tetragonal copper orthoborate (Cu3(BO3)2) (No. 82), B hopping between interstitial positions, ion charge: 1, path: the easiest by ML-r2SCAN on a learned potential's paths → migration barrier 1.2 eV
Fe2ZnAl (Immm) by ML-DFT-PBEsol → electrical resistivity at 300 K 19 μΩ·cm
orthorhombic TlUWO6(001) (No. 74), from the bulk band edges by ML-DFT-HSE06 → ionization potential (IP) 6.1 eV
non-crystalline La0.42Hf0.4Pb0.18O1.315N0.197 by ML-r2SCAN with HSE06's shift (remark: a learned potential made the glass; this method failed a lab check) → estimated band gap energy by the Tauc method 3.3 eV
non-crystalline N55Ta37Sc8 by ML-DFT-r2SCAN (remark: a learned potential made the glass) → density ρ 10.2 g/cm3
ScRhPtZn (I-4m2) by ML-DFT-r2SCAN → heat of formation -0.9 eV per atom
Ba2AcLaCu4Si4 (P3m1) by ML-DFT-r2SCAN → incompressibility 63 GPa
cubic ordered Mg0.125Cd0.875Te (No. 216), Li substitutional on Mg by ML-DFT-HSE06 (remark: further charges may be stable) → (0/-) level relative to the valence band maximum 0.1 eV